Rough figures, taken from calculations and perturbed at random

{"compound": "HfZrO4", "space_group": "Pc", "system": "vacancy of O next to a vacancy of Zr, an ordered alloy", "method": "approximate hybrid DFT (HSE06)", "remark": "the host may rearrange around v_O–v_Zr(+2); a lower state of v_O–v_Zr(+2) may be missing; the host may rearrange around v_O–v_Zr(+1)", "double donor level (2+/+) below Ec [eV]": 4.17}
{"compound": "monoclinic hafnium(IV) oxide", "space_group": "P2_1/c, #14", "system": "complex of Al on the Hf site and La on the Hf site", "method": "approximate hybrid DFT (HSE06)", "remark": "the host may rearrange around Al_Hf–La_Hf(+1); a lower state of Al_Hf–La_Hf(+1) may be missing; the host may rearrange around Al_Hf–La_Hf(0)", "donor level (+/0) below Ec [eV]": 5.38}
{"compound": "β-trisilicon tetranitride", "space_group": "P6_3/m, #176", "system": "N vacancy defect", "method": "approximate hybrid DFT (HSE06)", "acceptor level (0/−) below Ec [eV]": 2.73}
{"compound": "hafnon (hafnium(IV) silicate)", "system": "hafnium–oxygen divacancy", "method": "approximate hybrid DFT (HSE06)", "triple acceptor level (2−/3−) below Ec [eV]": 2.87}
{"compound": "4H-SiC", "space_group": "P63mc", "system": "P on Si's site next to interstitial C", "method": "approximate hybrid DFT (HSE06)", "donor level (+/0) below Ec [eV]": 1.58}
{"compound": "hexagonal La2O3", "space_group": "P-3m1", "system": "F on O's site next to a vacancy of La", "method": "approximate hybrid DFT (HSE06)", "remark": "F_O–v_La can rearrange into a lower defect", "triple acceptor level (2−/3−) below Ec [eV]": -0.45}
{"compound": "BN", "space_group": "F-43m", "system": "C on B's site next to a vacancy of N", "method": "approximate hybrid DFT (HSE06)", "remark": "C_B–v_N can rearrange into a lower defect", "donor level (+/0) below Ec [eV]": 1.93}
{"compound": "alpha-aluminum(III) oxide", "space_group": "R-3c, #167", "system": "complex of Mg on the Al site and Si on the Al site", "method": "approximate hybrid DFT (HSE06)", "donor level (+/0) below Ec [eV]": 8.1}
{"compound": "α-beryllium monoxide", "system": "complex of B on the Be site and B on the Be site", "method": "approximate hybrid DFT (HSE06)", "acceptor level (0/−) below Ec [eV]": 2.05}